Estimates from a network trained on simulations for known or invented materials

Calculations on YZn3Au2 (Cmmm) with ML-r2SCAN meta-GGA yield a lowest Drude plasma frequency of 4.50 eV.

With ML-r2SCAN meta-GGA, we obtain for Nb3Al intermetallic (P2) a lowest Drude plasma frequency of 2.68 eV.

Calculations on SrCa2Ag2Sn2 intermetallic (R-3m) with ML-r2SCAN meta-GGA yield a lowest Drude plasma frequency of 0.91 eV.

Calculations on Hf7GeBi2Te2 (I4/mmm) with ML-r2SCAN meta-GGA yield a lowest Drude plasma frequency of 1.24 eV.

With ML-r2SCAN meta-GGA, we obtain for La15In4Ga intermetallic (P4/mmm) a lowest Drude plasma frequency of 3.04 eV.

With ML-r2SCAN meta-GGA, we obtain for Ca6DyV9In3Sn12 (R-3m) a lowest Drude plasma frequency of 0.88 eV.

With ML-r2SCAN meta-GGA, we obtain for TiRhB4 (titanium rhodium boride) (C2/m) a lowest Drude plasma frequency of 3.02 eV.

Calculations on Ba2Rh3Pt4 intermetallic (Fmmm) with ML-r2SCAN+rVV10 yield a lowest Drude plasma frequency of 2.81 eV.

With ML-r2SCAN meta-GGA, we obtain for Ta2V3Mo6 intermetallic (C2/m) a lowest Drude plasma frequency of 5.05 eV.

Calculations on Co3In2Se2 (cobalt indium selenide) (R-3m) with ML-r2SCAN meta-GGA yield a lowest Drude plasma frequency of 0.93 eV.

Calculations on LaZrPt2 (P4/mmm) with ML-r2SCAN meta-GGA yield a lowest Drude plasma frequency of 4.22 eV.

With ML-r2SCAN meta-GGA, we obtain for NdNi9Si2 (I41/amd) a lowest Drude plasma frequency of 2.34 eV.

Calculations on Sr2Ir4ZnGe3 (P-4m2) with ML-r2SCAN meta-GGA yield a lowest Drude plasma frequency of 2.94 eV.

Calculations on ScRhGeN (P4/nmm) with ML-r2SCAN meta-GGA yield a lowest Drude plasma frequency of 3.27 eV.

Calculations on Sc4InS3 (scandium indium sulfide) (I4/mmm) with ML-r2SCAN meta-GGA yield a lowest Drude plasma frequency of 2.98 eV.

Calculations on Th3Mg11In6 intermetallic (P-31m) with ML-r2SCAN meta-GGA yield a lowest Drude plasma frequency of 2.22 eV.

With ML-r2SCAN meta-GGA, we obtain for Ca2AgZn2 intermetallic (C2/c) a lowest Drude plasma frequency of 3.53 eV.

With ML-r2SCAN meta-GGA, we obtain for V5Pt3C3 (I-42m) a lowest Drude plasma frequency of 1.94 eV.

Calculations on Ni2Cu2Ga intermetallic (C2/m) with ML-r2SCAN meta-GGA yield a lowest Drude plasma frequency of 5.68 eV.

With ML-r2SCAN meta-GGA, we obtain for Rh3Te2S4 (C2/m) a lowest Drude plasma frequency of 1.21 eV.

Calculations on YZr3TcIr2Pt2 (Cmm2) with ML-r2SCAN meta-GGA yield a lowest Drude plasma frequency of 2.60 eV.

With ML-r2SCAN+rVV10, we obtain for SrCaPd intermetallic (P2_1/m) a lowest Drude plasma frequency of 2.36 eV.

Calculations on La3HfZn2In3 (Pmmm) with ML-r2SCAN meta-GGA yield a lowest Drude plasma frequency of 1.69 eV.

With ML-r2SCAN meta-GGA, we obtain for Mn2Rh3Ir2 intermetallic (Pbca) a lowest Drude plasma frequency of 2.44 eV.

With ML-r2SCAN meta-GGA, we obtain for Sc3AgAl3 intermetallic (C2/m) a lowest Drude plasma frequency of 2.02 eV.

With ML-r2SCAN meta-GGA, we obtain for SrPt2ZnGa2 intermetallic (P-3m1) a lowest Drude plasma frequency of 2.45 eV.

Calculations on Mg2TiVN4 (I-4m2) with ML-r2SCAN meta-GGA yield a lowest Drude plasma frequency of 1.39 eV.

Calculations on Ti3V3Rh2 (P2/m) with ML-r2SCAN meta-GGA yield a lowest Drude plasma frequency of 2.31 eV.

With ML-r2SCAN meta-GGA, we obtain for Ru2MnSi (P4/mmm) a lowest Drude plasma frequency of 3.06 eV.

With ML-r2SCAN meta-GGA, we obtain for Zr6NbGd5 intermetallic (Immm) a lowest Drude plasma frequency of 2.10 eV.

With ML-r2SCAN meta-GGA, we obtain for SrLaCo2Ge4 (strontium lanthanum cobalt germanide) (P2/m) a lowest Drude plasma frequency of 1.71 eV.

Calculations on Rb3SrCa3PdAu2 (P4/mmm) with ML-r2SCAN meta-GGA yield a lowest Drude plasma frequency of 2.05 eV.